| crystal | space group | functional | plasma frequency [eV] |
|---|---|---|---|
| tetragonal GaIn₂Au₄Ba₂ | I4/mmm | ML-r2SCAN meta-GGA | 5.0 |
| monoclinic Pd₃Al₅Mg₃Hf₆ | P2/m | ML-r2SCAN meta-GGA | 2.7 |
| TbGd2Ga4Ge2 | C2 | ML-r2SCAN meta-GGA | 3.3 |
| hexagonal BiTi₁₅B₃Te₄ | P6̄m2 | ML-r2SCAN meta-GGA | 1.7 |
| monoclinic AlRh₉W₂ | Pc | ML-r2SCAN meta-GGA | 3.5 |
| trigonal Pb₂Zr₆C₅ | P3̄m1 | ML-r2SCAN meta-GGA | 3.7 |
| orthorhombic MnLaBaS₃ | Cmcm | ML-r2SCAN+rVV10 | 1.7 |
| NbFeNiRh | Pmmm | ML-r2SCAN meta-GGA | 4.2 |
| tetragonal AgIr₂B₂ | I4/mmm | ML-r2SCAN meta-GGA | 4.9 |
| monoclinic GaRu₆Fe₂ | C2/m | ML-r2SCAN meta-GGA | 2.8 |
| rhombohedral RhPdGa₆Nb₄Zr₂La | R32 | ML-r2SCAN meta-GGA | 2.4 |
| trigonal Mn₂EuN₂ | P3̄m1 | ML-r2SCAN meta-GGA | 1.7 |
| hexagonal RhRu₃Ni₂ | P6₃/mmc | ML-r2SCAN meta-GGA | 5.0 |
| orthorhombic TaSc₄N₅ | Immm | ML-r2SCAN+rVV10 | 4.5 |
| tetragonal ZrGa₄Y₅ | P4/mmm | ML-r2SCAN meta-GGA | 3.2 |
| orthorhombic Cu₅IrSc₆ | Cmmm | ML-r2SCAN meta-GGA | 4.3 |